In place of calculations or measurements, all entries below give a machine-learned model's estimate of what the named method would yield. Some random noise has been added.

Within the ML-estimated r2SCAN approximation, the interfacial segregation energy (energy at the preferred interface site, taking the semiconductor interior as zero) for the Se_Si substitutional defect at the junction of amorphous Al2Mg2O5 and Si(001) (remark: an idealized interface; a learned potential made the glass) takes the value about -1.15 eV.
ML-estimated r2SCAN predicts the bulk-to-interface segregation energy for one S atom in place of a host Si atom at the interface of HfN on SiGe(110) (remark: an idealized interface) to be -2.9 eV.
The ML-estimated r2SCAN number for the segregation energy per atom (most stable interface position minus a position inside the semiconductor) of one Cl atom in an interstitial position at the interface of Ge(001) with an overlayer of Tl (hcp) (remark: an idealized interface) is -3.62 eV.
For one Nb atom in an interstitial position at the junction of Ag and SiGe(001) (remark: an idealized interface), the ML-estimated r2SCAN segregation energy (final minus initial energy as the dopant leaves the semiconductor interior for the best interface site) is -0.61 eV.
We consider C occupying one Si site at the Si(001) face beneath a layer of amorphous HfTiO4 (remark: an idealized interface; a learned potential made the glass), for which the ML-estimated r2SCAN solute segregation energy (energy with the dopant at its preferred interface site less that with it in the semiconductor) is -0.8 eV.
For Sb substituting for Si at the interface of SiGe(110) with an overlayer of Ti5Ge3 (remark: an idealized interface), ML-estimated r2SCAN gives the segregation energy (minimum dopant energy over interface sites minus its energy within the semiconductor) as -0.7 eV.
